Surrogate-model predictions

We ran surrogate r2SCAN+rVV10 on Cmcm FeAl6(100) on Pnma IrSi(101) and found that its work of separation is 2.9 J/m². When ZrMo2(111)/PdSb2(100) is calculated with surrogate r2SCAN+rVV10, the work of separation is 3.3 J/m². We ran surrogate r2SCAN+rVV10 on R32 Ni3S2(10-11) on P21/c Ag2SiS3(001) (remark: this method failed a lab check: work of separation) and found that its work of separation is 0.6 J/m². When CoPt(001)/Co2Al9(001) is calculated with surrogate r2SCAN+rVV10, the work of separation is 4.6 J/m².